Estimates, from a fitted model

<!-- Al4Si3 ML-estimated highest phonon frequency: 407 wavenumbers -->
<!-- LiZrSeN ML-estimated melting point: 1789 K -->
<!-- BaFe1.7Mo0.3As2 [I4/mmm] ML-estimated unit-cell parameter c: 12.2 angstroms -->
<!-- Mo0.2Sn0.8O2 ML-estimated low-frequency dielectric constant: 16 -->
<!-- MgP ML-estimated enthalpy of formation ΔH_f: -0.69 eV per atom -->
<!-- MgSi0.08Ge0.92N2 ML-estimated forbidden gap: 3.94 eV -->
<!-- Tl0.05Ga2Cu0.95S3.5 ML-estimated forbidden gap: 2.54 eV -->
<!-- Ca0.95Sr0.05MnO3 ML-estimated low-frequency dielectric constant: 36 -->
<!-- HoCu2O5 ML-estimated low-frequency dielectric constant: 20 -->
<!-- Ba2Sb2O7 ML-estimated forbidden gap: 3.58 eV -->
<!-- K6P4Pb3S16 ML-estimated volume per atom: 27 Å³ -->
<!-- P63/mmc TiCd2 ML-estimated enthalpy of formation ΔH_f: -0.05 eV per atom -->